Estimated by a model fitted to DFT

Task: estimate the ML-predicted r2SCAN+rVV10 result for the Ba(110)–SrO(001) (rock salt type) interface (remark: this method failed a lab check: a work of adhesion's change between two substrates).
Answer: work of separation 0.4 J/m²

Task: estimate the ML-predicted r2SCAN+rVV10 result for tetragonal PdHg(110) on tetragonal TiAl<sub>3</sub>(001).
Answer: work of separation 2.8 J/m²